formula  space group  method  valence spin splitting coefficient α [eV Å]
RbBa3Ag2AuO6  Pnnm  ML-r2SCAN + SOC  0.0000